Neural-network predictions for materials that may not exist (not simulated directly)

| formula | space group | case | method | surface formation energy [J m-2] |
|---|---|---|---|---|
| O12S2SeSr3 | R-3 | (01-12) slab | ML-DFT (r2SCAN) | 0.42 |